Estimated by a model fitted to DFT

Formula & Symmetry & System & Method & Remark & Result \\
\hline
c-BN & - & Cu_i interstitial paired with interstitial F & surrogate HSE06 & shallow levels aren't counted & transition level below conduction band (+1/0) 3.9 eV \\
monoclinic ZrO2 & P21/c & interstitial Fe as a nearest neighbour of Sb on the Zr sublattice & ML-HSE06 & shallow levels aren't counted & distance of the 0/-1 level below the conduction band 1.24 eV \\
β-Ga2O3 & - & sulfur on the oxygen site paired with an oxygen atom at an interstitial site & surrogate HSE06 & shallow levels aren't counted & charge transition level (0/-2) below the conduction band minimum 0.84 eV \\
monoclinic HfO2 & - & Sn-on-Hf substitution in the first coordination shell of the Lu_Hf substitutional defect & ML-predicted HSE06 & shallow levels aren't counted & charge transition level (+1/0) below the conduction band minimum 5.45 eV \\
corundum (Al2O3) & - & Br at a site normally held by O and the H_i defect side by side & ML-predicted HSE06 & shallow levels aren't counted & energy of the 0/-2 transition below the conduction band bottom 0.23 eV \\
4H-SiC & - & Ti substituting for C next to a Li interstitial & ML-predicted HSE06 & shallow levels aren't counted & distance of the +2/+1 level below the conduction band 2.68 eV \\
diamond-cubic Ge & Fd-3m & Ge interstitial and one Sb atom in place of a host Ge atom on neighbouring sites & ML-HSE06 & shallow levels aren't counted & transition level below conduction band (+3/+1) 0.61 eV \\
wurtzite GaN & P63mc & Mn on Ga's site next to Se on N's site & estimated HSE06 & shallow levels aren't counted & +1/0 thermodynamic level below the CBM 1.91 eV \\